Estimates from a network trained on simulations (not simulated directly)

ML-r2SCAN+rVV10 run on Ba₄Mg₂CdBi₂P (No. 10) finished: shear elastic modulus = 16.3 GPa
ML-r2SCAN, quasi-harmonic to first order run on ZnCu (No. 123) finished: direction-averaged linear expansion coefficient α_L(300 K) computed with the r2SCAN functional = 18.9 ppm/K
ML-r²SCAN run on CoRhPt (No. 107) finished: compression modulus = 238 GPa
ML-r2SCAN0 run on K2DyF5 (Pnma) finished: static ε_r = 6.6
ML-r²SCAN run on AcMg₆Cd₂Ga₂Rh₄ (No. 1) finished: compression modulus = 77 GPa
ML-r²SCAN run on TiIr₃ (No. 221) finished: intrinsic resistivity at 300 K = 12.6 μΩ-cm
ML-r2SCAN+rVV10 run on P42/mnm CrO2(101) on Pcca BiGaO3(100) (remark: this method failed a lab check) finished: separation work = 1.48 J/m^2
ML-r²SCAN run on SrGe₂F₆ (No. 15) finished: high-frequency dielectric constant = 2.47
ML-G0W0 with spin-orbit coupling run on Mg₄Zn₄CdSe₆S₃ (No. 25) finished: estimated bandgap energy = 3.35 eV
ML-r2SCAN+U run on Ba2CrNbO6 (C2/c) finished: estimated bandgap energy = 2.30 eV
ML-HSE06+SOC run on interface of In₀.₈₇₅Ga₀.₁₂₅As₀.₅Sb₀.₅ with InP, pseudomorphic on InAs(001) (remark: this method failed a lab check) finished: conduction band offset ΔE_c (positive if lower in In₀.₈₇₅Ga₀.₁₂₅As₀.₅Sb₀.₅) = 0.16 eV
ML-r2SCAN+rVV10 run on ZrSiS contact to MoTe₂ monolayer finished: unrelaxed work of separation W_sep = 0.32 J/m^2
ML-r²SCAN run on TiW3 (Fm-3m), neutral Ti vacancy, Ti-rich finished: formation energy E_f = 3.65 eV
ML-r2SCAN+rVV10 run on CdHgSe2 (R3m), Cd and Hg on each other's sites, charge: 0 finished: defect formation energy E_form of a closely spaced antisite pair = -0.02 eV
an ML model of the study of adsorption in HSE06 (starting from r2SCAN's structures) run on Cu2Ga2GeSiSe8 (C2), (10-1) surface finished: E_ad of H using HSE06 = -0.21 eV
ML-r²SCAN run on (1 0 1) YMn₄Au₄ surface (No. 139) finished: specific surface energy = 1.30 J/m^2